Neither calculated nor measured, every value below is a machine-learned model's estimate of what the named method would find. Some random noise has been added.

In ML-HSE06, the trap binding energy (last interstitial only, all species neutral, positive if trapped) associated with Pt at an interstitial site added to a dopant-vacancy complex of composition C3V in Ge (Fd-3m) is 3.3 eV.
Entry for a vacancy decorated with four Zn on adjacent substitutional sites in Ge (Fd-3m) with one Nb atom in an interstitial position attached: ML-HSE06 interstitial detachment energy (cost of moving the added interstitial far from the cluster, all species neutral) = 2.37 eV.
For the nearest-neighbour configuration of Ta on the Si sublattice and the Cu interstitial in SiGe, the neutral-state binding energy expected from ML-HSE06 is 0.6 eV.
Evaluating the pair binding energy for substitutional Nb on the Ge site next to Re on the Ge sublattice in Ge (remark: all defects neutral) with ML-HSE06 gives 1.8 eV.
Applied to an interstitial Ag atom bound to a vacant site bordered by three In in substitutional positions in silicon (remark: all defects neutral), ML-HSE06 gives the stepwise interstitial binding energy as 2.8 eV.
The complex binding energy (sum of the two neutral formation energies minus that of the neutral pair) obtained with ML-HSE06 for a defect pair in Ge with Fe substituting for Ge next to one N atom in place of a host Ge atom is 1.5 eV.
Within the ML-HSE06 approximation, the incremental interstitial binding energy for Cr at an interstitial site added to the vacancy-dopant cluster Sb4V in Si (Fd-3m) (remark: all defects neutral) takes the value about 1.31 eV.
System: W on the Si sublattice directly beside a single Y atom replacing Ge in SiGe, ordered as zinc blende (the real alloy is random) (remark: all defects neutral); functional: ML-HSE06; pair binding energy: 2.8 eV.
Turning to SiGe, ordered as zinc blende (the real alloy is random) with one Y atom in place of a host Si atom sitting right next to substitutional Ta on the Ge site (remark: all defects neutral), the ML-HSE06 defect-pair binding energy amounts to about 3.05 eV.
The binding energy (drop in energy from two distant neutral defects to one neutral pair) obtained with ML-HSE06 for the Cd-on-Si substitution next to the Fe_Ge substitutional defect in SiGe, ordered as zinc blende (the real alloy is random) is 0.1 eV.
